# Approximate values from a learned model for materials that may not exist

ML-r²SCAN run on La5Ag2Au5 [C2/m, monoclinic] finished: G = 16.9 GPa
ML-r²SCAN run on GdRh3As2 [P-1] finished: G = 57 GPa